Values estimated by a neural network for real and hypothetical materials:

LaCu4Au [I4/mmm]
functional: ML-r2SCAN
phonon-limited resistivity at 300 K: 23 μΩ cm

Al2Ga [P-6]
functional: ML-r2SCAN
phonon-limited resistivity at 300 K: 5 μΩ cm

Ga2AlN [I4/mmm]
functional: ML-r2SCAN
phonon-limited resistivity at 300 K: 17 μΩ cm

Zr4W4Re5 [C2/m]
functional: ML-PBEsol + spin-orbit coupling
phonon-limited resistivity at 300 K: 44 μΩ cm

Hf3TiNi4Sn2 [P-6m2]
functional: ML-PBEsol
phonon-limited resistivity at 300 K: 80 μΩ cm

Sc2Al4Si5Ni5 [Ibam]
functional: ML-r2SCAN
phonon-limited resistivity at 300 K: 26 μΩ cm

Ba2IrSnN [P4/mmm]
functional: ML-r2SCAN
phonon-limited resistivity at 300 K: 26 μΩ cm

Nb3GaSi [Cmcm]
functional: ML-r2SCAN
phonon-limited resistivity at 300 K: 41 μΩ cm

Eu7Y10Ga10As3Pd7 [P63/mmc]
functional: ML-PBEsol
phonon-limited resistivity at 300 K: 149 μΩ cm

Zr4GeCSeS [P4/mmm]
functional: ML-r2SCAN
phonon-limited resistivity at 300 K: 41 μΩ cm

La2Y2Mg5CoPd [P2/m]
functional: ML-r2SCAN
phonon-limited resistivity at 300 K: 70 μΩ cm

Pa2IrS6 [P21/c]
functional: ML-r2SCAN
phonon-limited resistivity at 300 K: 183 μΩ cm